Estimated by a model fitted to DFT

When Cl occupying one C site next to Zr at a site normally held by C in 3C-SiC is calculated with ML-HSE06, the charge-conserving binding energy for Cl_C(+2) + Zr_C(0) → Cl_C–Zr_C(+2) is 0.46 eV.
We ran ML-HSE06 on La replacing a Ga atom next to a N_i interstitial in wurtzite GaN (remark: shallow levels aren't counted) and found that its transition level above valence band (0/-1) is 2.48 eV.
We ran ML-predicted HSE06 on a C_O substitution next to a missing Zr atom in monoclinic ZrO2 (P21/c) and found that its stabilization energy of the pair in C_O(+3) + v_Zr(-4) → C_O–v_Zr(-1) is 4.81 eV.
When interstitial nickel beside lithium replacing an aluminum atom in wurtzite AlN (P63mc) is calculated with ML-HSE06 (remark: shallow levels aren't counted), the ε(0/-1) referenced to the valence band edge is 2.54 eV.
We ran surrogate HSE06 on a vacancy of O next to interstitial vanadium (V, which isn't a vacancy) in monoclinic HfO2 (P21/c) and found that its binding energy (positive if they attract) (between neutral defects) is 1.31 eV.
We ran ML-estimated HSE06 on a nearest-neighbor pair of substitutional titanium on the aluminum sublattice and manganese substituting for aluminum in α-Al2O3 (R-3c) (remark: shallow levels aren't counted) and found that its location of ε(0/-1) above the valence band edge is 4.61 eV.